Estimated by a model fitted to DFT

formula  method  work of separation (WoS) [J m-2]
bcc W(110)/PtIn$_{2}$(111)  surrogate r2SCAN+rVV10  2.7